Calculated results with some random noise added

| Formula | System | Functional | Energy released by the reaction H_i(+1) + O_i(+1) → H_i–O_i(+2) [eV] |
|---|---|---|---|
| monoclinic HfO2 | interstitial O paired with a single H interstitial at nearest-neighbour distance | approximate HSE06 | 0.24 |